Machine-learning estimates for possibly hypothetical materials (not first-principles results).

Task: estimate the ML-r2SCAN+U result for MgEuFe(SO4)2F2 in P-1, no. 2 (at 300 K).
Answer: κL (isotopically pure) 1.78 W/m·K

Q: What does ML-r2SCAN give for Ta2W2O11 in C2, no. 5 (temperature: 300)?
A: The isotopically pure average lattice thermal conductivity at 300 K (r2SCAN, BTE) is 3.5 W/m·K.

Q: What does ML-r2SCAN give for Ag6PdF8 in P-31m, no. 162 (at 300 K)?
A: The κL (isotopically pure) is 0.84 W/m·K.

Q: What does ML-r2SCAN give for Zr3Ga4GeS13 in P2_1, no. 4 (temperature: 300)?
A: The isotopically pure average lattice thermal conductivity at 300 K (r2SCAN, BTE) is 1.65 W/m·K.